Estimates, from a fitted model

props['NaLi₂Sb']['ML-estimated energy gap'] = '1.6 eV'